Machine-learning estimates, not calculations

Formula  Functional  Remark  Work of separation [J/m²]
delafossite PtCoO2 (01-12)/orthorhombic Y4C5 (010)  ML-r2SCAN+rVV10  -  2.6
Im-3m Na(110) on P3221 SiO2(10-11)  ML-r2SCAN+rVV10  this method failed a lab check: work of separation  2.4
tetragonal CoPt (001)/cubic ZrIr3 (100)  ML-r2SCAN+rVV10  -  5
hexagonal Pt2Si3 (10-10)/cubic SrTiO3 (100)  ML-r2SCAN+rVV10  this method failed a lab check: work of separation  1.5
Hf (0001) deposited on MoO2 (010) (tugarinovite type)  ML-r2SCAN+rVV10  this method has passed no lab check, and failed one on pairs that react  4.2
P-6m2 WC(11-20) on F-43m CuI(110)  ML-r2SCAN+rVV10  this method failed a lab check: work of separation  1.5
hexagonal Ti (0001)/tetragonal CuAu (001)  ML-r2SCAN+rVV10  -  4
orthorhombic IrGe (001)/cubic SrF2 (111)  ML-r2SCAN+rVV10  this method failed a lab check: work of separation  0.5